Estimated by a model fitted to DFT

## Mg(10$\bar{1}$1) with a Pt$_2$Ge$_3$(100) overlayer
surrogate r²SCAN+rVV10 results
interface separation energy: 2.31 J/m²

## Pt(001) on Ta2O5(110) (B-type pentoxide structure)
surrogate r²SCAN+rVV10 results
remark: this method failed a lab check: a work of adhesion's change between two substrates
work of interfacial separation per unit area: 1.2 J/m²

## LuNiSb(100) with a NaI(100) overlayer
surrogate r²SCAN+rVV10 results
interface separation energy: 0.95 J/m²

## Al(100) with a NiB(010) overlayer
surrogate r²SCAN+rVV10 results
interface separation energy: 3.05 J/m²

## CaCO$_3$(0001) with a Sn(101) overlayer
surrogate r²SCAN+rVV10 results
remark: this method failed a lab check: work of separation
interface separation energy: 0.36 J/m²

## I4/mmm TiH2(101) on P3121 Se(10-10)
surrogate r²SCAN+rVV10 results
remark: this method failed a lab check: work of separation
interface separation energy: 1.3 J/m²

## Ga$_2$Se$_3$(010) with a TaB(010) overlayer
surrogate r²SCAN+rVV10 results
remark: this method failed a lab check: work of separation
interface separation energy: 2.76 J/m²

## CaTe(100) with a tetragonal MoO$_2$(001) overlayer
surrogate r²SCAN+rVV10 results
remark: this method failed a lab check: work of separation
interface separation energy: 0.79 J/m²

## Cu$_3$Sn(001) with a TaP(001) overlayer
surrogate r²SCAN+rVV10 results
interface separation energy: 3.39 J/m²

## KBr(100) with a Pt$_2$Ge$_3$(001) overlayer
surrogate r²SCAN+rVV10 results
remark: this method failed a lab check: work of separation
interface separation energy: 0.31 J/m²

## RbYS$_2$(0001) with a MoO$_3$(100) overlayer
surrogate r²SCAN+rVV10 results
interface separation energy: 0.52 J/m²

## NiSb(0001) with a CuS(0001) overlayer
surrogate r²SCAN+rVV10 results
interface separation energy: 2.9 J/m²

## Au(111) on VC(110) (rock salt structure)
surrogate r²SCAN+rVV10 results
remark: this method has passed no lab check, and failed one on pairs that react
work of interfacial separation per unit area: 2.66 J/m²

## I41/amd ScVO4(100) on F-43m TbNiSb(110)
surrogate r²SCAN+rVV10 results
interface separation energy: 1.57 J/m²

## HfRu(111) with a Ga(001) overlayer
surrogate r²SCAN+rVV10 results
interface separation energy: 4.01 J/m²

## SnS$_2$(0001) with a Ti$_2$AlC(0001) overlayer
surrogate r²SCAN+rVV10 results
remark: this method failed a lab check: work of separation
interface separation energy: 3.95 J/m²

## AlInN$_2$(110) [wurtzite (10-10)] with a NiGe(001) overlayer
surrogate r²SCAN+rVV10 results
remark: this method failed a lab check: work of separation
interface separation energy: 2.59 J/m²

## Pt(001)/C49-type TiSi$_2$(010) interface
surrogate r²SCAN+rVV10 results
remark: this method has passed no lab check, and failed one on pairs that react
work of interfacial separation per unit area: 5.07 J/m²

## NaF(100) with a HgIn(01$\bar{1}$2) overlayer
surrogate r²SCAN+rVV10 results
remark: this method failed a lab check: work of separation
interface separation energy: 0.3 J/m²

## Re(0001) with a Pt$_3$Ge(211) overlayer
surrogate r²SCAN+rVV10 results
interface separation energy: 4.42 J/m²

## Bi$_2$O$_2$S(021) with a Te$_2$O$_5$(100) overlayer
surrogate r²SCAN+rVV10 results
interface separation energy: 0.61 J/m²

## BaAl$_2$O$_4$(0001) with a PrCd(100) overlayer
surrogate r²SCAN+rVV10 results
remark: this method failed a lab check: work of separation
interface separation energy: 1.81 J/m²

## LaCuO$_2$(11$\bar{2}$0) with an IrSi(101) overlayer
surrogate r²SCAN+rVV10 results
remark: this method failed a lab check: work of separation
interface separation energy: 1.36 J/m²

## AgAlS$_2$(110) with a Ta$_2$Ni(110) overlayer
surrogate r²SCAN+rVV10 results
remark: this method failed a lab check: work of separation
interface separation energy: 2.89 J/m²